At the ML-r2SCAN+rVV10 level, the (001) surface of TlPrTe4 (P4/nbm, no. 125) (remark: 4f levels left out) shows an IP of 3.67 eV.

According to ML-r2SCAN+rVV10 with HSE06 band edges, Os (0001) on top of ZrO2 (210) (polar orthorhombic hafnia structure) has an electron injection barrier of 2.38 eV.

According to ML-r2SCAN+rVV10 with HSE06 band edges, the N_Ge defect in GeTe (R3m, no. 160) (remark: further charges may be stable) has a (0/+) CTL above the VBM of 0.07 eV.

According to ML-r2SCAN with HSE06 band edges, the Va_F defect in Ba4Si2O7F2 (P21/c, no. 14) (remark: further charges may be stable) has a (-/0) CTL above the VBM of 5.63 eV.